K2UCrCl2O12 has an ML-estimated atomic volume of approximately 16.84 Å³.